crystal & symmetry & theory & result \\
\hline
Sn2TeSe4 & I4/m & ML-HSE06 hybrid DFT & electronic permittivity 9.5 \\
Cu$_3$PS$_2$Se$_2$ & Pmn2$_1$ & ML-r2SCAN and r2SCAN+rVV10 & electronic permittivity 10.0 \\
Al$_2$InMg$_6$N$_9$Sr$_3$ & P$\bar{3}$m1 & ML-r2SCAN meta-GGA & electronic permittivity by r2SCAN 5.28 \\
Li$_4$O$_8$Pb$_3$ & Pbam & ML-HSE06 hybrid DFT & electronic permittivity 4.35 \\
Cd$_2$STe & I$\bar{4}$2d & ML-HSE06 hybrid DFT & electronic permittivity 6.25 \\
Al2Sn2MoPb2O11 & P3m1 & ML-HSE06 hybrid DFT & electronic permittivity 4.74 \\
V5Fe9Co3O27 & P31m & ML-r2SCAN+U & electronic permittivity 6.53 \\
KBiS2 & R-3m & ML-r2SCAN and r2SCAN+rVV10 & electronic permittivity 7.01 \\
La9Dy6Ag5O25 & R3m & ML-r2SCAN meta-GGA & electronic permittivity 4.24 \\
CaGe$_3$S$_4$Te & P$\bar{1}$ & ML-HSE06 hybrid DFT & electronic permittivity 7.25 \\
BaCu2PoTeO & Pm & ML-r2SCAN and HSE06 & electronic permittivity 8.1 \\
NdNbO$_4$ (neodymium niobate) & P2$_1$/c & ML-r2SCAN meta-GGA & electronic permittivity 4.86 \\
O$_5$Tl$_4$W & I4 & ML-r2SCAN+U & electronic permittivity 6.67 \\
Hf$_5$Na$_4$O$_{12}$ & P$\bar{3}$m1 & ML-r2SCAN meta-GGA & electronic permittivity by r2SCAN 3.57 \\
PF$_3$ (phosphorus trifluoride) & Cm & ML-r2SCAN meta-GGA & electronic permittivity by r2SCAN 2.06 \\
Ba$_8$GaLa$_4$O$_{20}$Sc$_3$ & Cm & ML-HSE06 hybrid DFT & electronic permittivity 3.84 \\
AgCs$_2$S$_2$TaTe$_2$ & P222 & ML-r2SCAN meta-GGA & electronic permittivity by r2SCAN 4.17 \\
MnO$_4$SnSr$_2$ & Cmcm & ML-HSE06 hybrid DFT & electronic permittivity 4.39 \\
SSeZn$_2$ & Pca2$_1$ & ML-HSE06 hybrid DFT & electronic permittivity 5.63 \\
Ag$_3$Ge$_2$NaS$_6$ & P6$_3$22 & ML-r2SCAN meta-GGA & electronic permittivity by r2SCAN 6.28 \\
ClGeH$_2$K & P2$_1$ & ML-r2SCAN meta-GGA & electronic permittivity by r2SCAN 3.27 \\
La$_2$Mo$_3$O$_{12}$ (lanthanum(III) molybdate) & C2/c & ML-HSE06 hybrid DFT & electronic permittivity 3.64 \\
Co$_2$Ga$_2$IrPd$_4$RbS$_2$ & I$\bar{4}$2d & ML-r2SCAN meta-GGA & electronic permittivity by r2SCAN 15.6 \\
CoC2O4 & I23 & ML-HSE06 hybrid DFT & electronic permittivity 2.73 \\